Estimated by a model fitted to DFT

Q: What does surrogate r2SCAN+rVV10 give for hexagonal Nb4AlC3 (0001) deposited on perovskite YScO3 (100) (remark: this method failed a lab check: work of separation)?
A: The interfacial work of separation is 2.1 J m-2.

Q: What does surrogate r2SCAN+rVV10 give for CsCl-type NdZn (100) deposited on tetragonal Ba3SiO5 (001) (remark: this method failed a lab check: work of separation)?
A: The interfacial work of separation is 1.2 J m-2.

Q: What does surrogate r2SCAN+rVV10 give for cubic FeNi3 (111) deposited on hexagonal Mg (0001)?
A: The interfacial work of separation is 2.8 J m-2.

Q: What does surrogate r2SCAN+rVV10 give for hexagonal LiO (10-12) deposited on cubic GaN (110)?
A: The interfacial work of separation is 2.1 J m-2.

Q: What does surrogate r2SCAN+rVV10 give for hexagonal Sr (10-10) deposited on C40 TaGe2 (10-11)?
A: The interfacial work of separation is 2.2 J m-2.

Task: estimate the surrogate r2SCAN+rVV10 result for Sn (100)/monazite-type LaPO4 (001) (remark: this method failed a lab check: a work of adhesion's change between two substrates).
Answer: interfacial work of separation 0.5 J m-2

Task: estimate the surrogate r2SCAN+rVV10 result for P63/mmc Ru(0001) on Pnma Co2Si(001).
Answer: interfacial work of separation 4.8 J m-2

Task: estimate the surrogate r2SCAN+rVV10 result for cubic SrMg (110) deposited on rhombohedral RbSmO2 (0001) (remark: this method failed a lab check: work of separation).
Answer: interfacial work of separation 0.2 J m-2

Q: What does surrogate r2SCAN+rVV10 give for orthorhombic BaAu2P4 (001) deposited on wurtzite CuI (10-10)?
A: The interfacial work of separation is 0.6 J m-2.

Task: estimate the surrogate r2SCAN+rVV10 result for Au (001)/Sr-ended orthorhombic perovskite-type SrZrO3 (101) (remark: this method failed a lab check: a work of adhesion's change between two substrates).
Answer: interfacial work of separation 0.9 J m-2

Q: What does surrogate r2SCAN+rVV10 give for cubic ScPd3 (110) deposited on cubic ZnS (110) (remark: this method failed a lab check: work of separation)?
A: The interfacial work of separation is 1.8 J m-2.

Task: estimate the surrogate r2SCAN+rVV10 result for fcc Au (110) deposited on tetragonal V8N (110).
Answer: interfacial work of separation 4.4 J m-2

Q: What does surrogate r2SCAN+rVV10 give for bcc Ta (100) deposited on tetragonal Nb3Si (100)?
A: The interfacial work of separation is 4.1 J m-2.

Task: estimate the surrogate r2SCAN+rVV10 result for C15 MgCu2 (100) deposited on CsCl-type SmRh (100).
Answer: interfacial work of separation 3.6 J m-2

Task: estimate the surrogate r2SCAN+rVV10 result for tetragonal V8N (110) deposited on cubic PbS (110) (remark: this method failed a lab check: work of separation).
Answer: interfacial work of separation 2.7 J m-2

Task: estimate the surrogate r2SCAN+rVV10 result for TiSi2 (111) [Fddd] deposited on α-Pa (101).
Answer: interfacial work of separation 3.5 J m-2

Task: estimate the surrogate r2SCAN+rVV10 result for P63/mmc Zr(0001) on Im-3m Li(110).
Answer: interfacial work of separation 1.8 J m-2

Q: What does surrogate r2SCAN+rVV10 give for rhombohedral Ni3C (10-14) deposited on tetragonal TiSb2 (101)?
A: The interfacial work of separation is 3.4 J m-2.

Task: estimate the surrogate r2SCAN+rVV10 result for antifluorite K2Te (110) deposited on ilmenite-type CaSnO3 (10-14).
Answer: interfacial work of separation 0.9 J m-2

Task: estimate the surrogate r2SCAN+rVV10 result for fcc Cu (110) deposited on orthorhombic ScAlN2 (110) [wurtzite (10-10)] (remark: this method failed a lab check: work of separation).
Answer: interfacial work of separation 1.9 J m-2

Task: estimate the surrogate r2SCAN+rVV10 result for rhombohedral As (0001) deposited on cubic CaTe (100) (remark: this method failed a lab check: work of separation).
Answer: interfacial work of separation 0.3 J m-2

Q: What does surrogate r2SCAN+rVV10 give for cubic YB6 (110) deposited on hexagonal LaGa2 (10-12)?
A: The interfacial work of separation is 2.4 J m-2.

Q: What does surrogate r2SCAN+rVV10 give for tetragonal Sn (110) deposited on tetragonal ZrO2 (101) (remark: this method failed a lab check: work of separation)?
A: The interfacial work of separation is 0.5 J m-2.

Q: What does surrogate r2SCAN+rVV10 give for Td-TaIrTe4 (001) deposited on orthorhombic ScSi (001)?
A: The interfacial work of separation is 0.8 J m-2.